Estimated by a model fitted to DFT

At the ML-predicted HSE06 level, Mo on W's site next to Ta on W's site in bulk 2H-WSe2 shows a binding energy with the Fermi level at mid-gap of -0.16 eV.
According to surrogate HSE06, a nearest-neighbor pair of interstitial manganese and interstitial lithium in cubic CaF2 has a defect-pair binding energy for Li_i(+1) + Mn_i(+4) → Li_i–Mn_i(+5) of -1.24 eV.